Estimated by a model fitted to DFT

Within estimated HSE06, the complex formed by an iron substitutional on silicon and a nitrogen-site vacancy (Fe_{Si}–V_{N}) in β-Si3N4 is found to have a binding energy (positive if they attract) (Fermi level at the conduction band's bottom) of -0.11 eV.
The complex formed by a fluorine substitutional on oxygen and iron in an interstitial position (F_{O}–Fe_{i}) in rutile SnO2 in P42/mnm was studied in surrogate HSE06, where its binding energy (positive if they attract) (F_O(+1) + Fe_i(+2) → F_O–Fe_i(+3)) equals -0.7 eV.
Mo_{i} migration in GaSb (doubly positive) was studied in estimated HSE06, where its migration barrier equals 1.09 eV.
Ag migration by the interstitial mechanism in GaN in P63mc (wurtzite, charge +2) was studied in surrogate HSE06, where its migration barrier equals 0.88 eV.
Within estimated HSE06, the complex formed by a lithium substitutional on aluminum and carbon in an interstitial position (Li_{Al}–C_{i}) in α-Al2O3 is found to have a binding energy (positive if they attract) (Li_Al(-2) + C_i(0) → Li_Al–C_i(-2)) of 0.61 eV.
Ta_{i} migration in Si (triply positive) was studied in estimated r²SCAN, where its migration barrier equals 1.9 eV.
Fe on La's site next to W on La's site in hexagonal La2O3 in P-3m1 was studied in ML-predicted HSE06, where its binding energy (positive if they attract) (between neutral defects) equals 2.12 eV.
Fe on Hf's site next to interstitial Ni in monoclinic HfO2 in P21/c was studied in estimated HSE06 (remark: shallow levels aren't counted), where its transition level above valence band (+2/+1) equals 1.3 eV.